orthorhombic Sr$_4$MgTe$_5$ in Immm, orthorhombic by ML-r2SCAN shifted to the HSE06 gap -> predicted absorption threshold measured from the band-gap energy 0.601 eV
spinel Er$_2$CdS$_4$ by ML-r2SCAN and r2SCAN+rVV10 -> optical refractive index 2.36
tetragonal Y$_8$Ag$_2$PdRh$_3$ in P4/mmm, tetragonal by ML-r²SCAN -> density ρ 6.82 g/cc
triclinic Be$_{12}$Sb$_4$O$_{21}$ in P1, triclinic by ML-r²SCAN -> largest phonon band gap 9 cm⁻¹
hexagonal Mg$_3$Au$_2$Rh$_3$ in P$\bar{6}$2m, hexagonal by ML-r²SCAN -> density ρ 10.1 g/cc
Rb2RuF6 in #225 by ML-r²SCAN -> electron Fröhlich coupling constant 17.5
orthorhombic Rb$_2$AgNbTe$_4$ in Fddd, orthorhombic by ML-r2SCAN+rVV10 and r2SCAN -> polaron-renormalised hole mass 1.18 m₀
hexagonal LaAlCO in P6$_3$mc, hexagonal by ML-HSE06 -> refractive index anisotropy (Δn) 0.328
trigonal GaZr$_4$O$_2$S in P$\bar{3}$1m, trigonal by ML-r²SCAN -> bulk modulus 151 GPa
tetragonal VCoRh$_2$ in P4/mmm, tetragonal by ML-r²SCAN -> colour parameter L* 87.0
hexagonal La$_4$PdPt$_6$Au$_4$C$_2$ in P6/mmm, hexagonal by ML-r²SCAN -> Pugh's ratio B/G 3.42
Cd0.25Zn0.75O/In0.125Al0.875N on GaN(0001) by ML-HSE06 + spin-orbit coupling -> predicted band gap of Cd$_{0.25}$Zn$_{0.75}$O 1.77 eV
tetragonal BaSm$_2$PtO$_5$ in P4/mbm, tetragonal, Zr replacing Sm (Zr$_{Sm}$), in the growth that favours it most by ML-r2SCAN with HSE06 band edges (remark: further charges may be stable) -> E$_{form}$ at the VBM (q = +1) 0.36 eV
monoclinic Ba$_4$NiZn in P2/m, monoclinic by ML-r2SCAN+rVV10 -> unscreened Drude plasma energy 2.05 eV
tetragonal GdRhF$_6$ in P4/mnc, tetragonal by ML-r²SCAN -> cohesion energy 4.93 eV atom⁻¹
tetragonal Mg$_3$Ti$_{10}$ZnPd$_{14}$ in P4/mmm, tetragonal by ML-r²SCAN -> imaginary part of the interband dielectric function at 3 eV 11.9